Estimates, from a fitted model

compound | ML-estimated atomic volume [Å³]
KTiTaO5 = 14.1
BaAlFe2O5 = 12.4
Ca3Ta6Si4O26 = 12.8
Hg3Ag2S4 = 23
Mg3Si0.8Ge3.2O12H2 = 10.5
EuC2Br2O2 = 21
Mn2Al3Ag3Se3O14 = 13.0
Hg2H8C8SeO4 = 11.7
Ca2Y3Si2S8F5 = 18.9
KV(HAsO3)2 = 13.5
RbSrO = 36
Ge14H6F3N2OSe2 = 18.0
As2O8SSr = 14.0
Dy3As7 = 22
Si2AsO5 = 14.3
K3Ca4V3Bi2O16 = 15.4
LuCo3Sb7 = 21
CeAl5Os3Pt15 = 15.3
CH5O4N2SI = 12.4
Ag2CoH4(MoO5)2 = 11.7
K2NaTi4Zn2H5O14 = 11.7
F4HK2MnO3P = 13.7
CdSi6O4Br2H4S3 = 19.2
Ti4Ni = 15.8